Task: estimate the ML-r2SCAN result for Mg2AgGa5 [I4/mmm, tetragonal].
Answer: unscreened Drude plasma energy 8.84 eV

Q: What does ML-r2SCAN+rVV10 give for CeOI [P4/nmm]?
A: The m_e* along c is 9.6 m_e.

Task: estimate the ML-r2SCAN result for MnAgIn4 [I4/mcm, tetragonal].
Answer: hyperbolic window width 0.000 eV

Task: estimate the ML-r2SCAN result for Na3SrCa2Np3S9 [P4mm, tetragonal].
Answer: effective mass of the electron polaron 0.65 m_e